Predictions of a model fitted to DFT (not first-principles results).

With ML-HSE06 hybrid DFT, we obtain for Li53N18H (space group P3m1) a crystal density of 1.67 g cm⁻³.
With ML-r²SCAN+rVV10 shifted to the HSE06 gap, we obtain for C8H18Cl3O5Pr (space group P-1) a refractive index extrapolated to infinite wavelength of 1.62.
Calculations on Y3CoSi5 (space group R32) with ML-r2SCAN meta-GGA yield a C11 of 197 GPa.
Calculations on U2NbN3 (space group Immm) with ML-r2SCAN meta-GGA yield a Poisson ratio of 0.292.